Machine-learning estimates, not calculations

At the estimated r²SCAN+rVV10 level, bismuth(011̄2) [R3̄m] deposited on platinum manganese (101) [P4/mmm] shows an ideal work of separation of 1.76 J/m².

According to estimated r²SCAN+rVV10, TmAu(111) [Pm3̄m] deposited on thorium mononitride (100) [Fm3̄m] has an ideal work of separation of 1.99 J/m².

At the estimated r²SCAN+rVV10 level, thorium mononitride (100) [Fm3̄m] deposited on yttrium disilicide (101̄0) [P6/mmm] shows an ideal work of separation of 1.9 J/m².

At the estimated r²SCAN+rVV10 level, zinc(0001) [P6₃/mmc] deposited on potassium sulfate (100) [Pnma] (remark: this method failed a lab check: work of separation) shows an ideal work of separation of 0.26 J/m².